Properties predicted by machine learning for possibly hypothetical materials.

ML-r2SCAN+rVV10 run on LaPRbTe3 (space group #11) finished: transverse acoustic velocity = 1.44 km/s